Approximate values from a learned model for materials that may not exist (not first-principles results)

Calculations on Y4BiPS2 (space group P2/m, #10) with ML-r2SCAN+rVV10 yield a cohesive energy per atom of 5.6 eV atom⁻¹.

Calculations on KMnO4 (potassium manganate(VII)) (space group Cmcm, #63) with ML-r2SCAN shifted to the HSE06 gap yield a direct absorption onset at α = 10 μm⁻¹ of 3.4 eV.